Machine-learning estimates, not calculations

tetragonal barium tungstate (001) on tetragonal CZTSe (100)
functional: estimated r2SCAN+rVV10
ideal work of separation: 0.3 J m⁻²

cubic scandium trialuminide (110) on orthorhombic vanadium monoboride (001)
functional: estimated r2SCAN+rVV10
ideal work of separation: 3.8 J m⁻²

monoclinic gadolinium tantalate (001) on rhombohedral sodium nitrate (10-11)
functional: estimated r2SCAN+rVV10
ideal work of separation: 0.6 J m⁻²

Pm-3m TiIr3(100) on Pa-3 CuS2(100)
functional: estimated r2SCAN+rVV10
ideal work of separation: 3.2 J m⁻²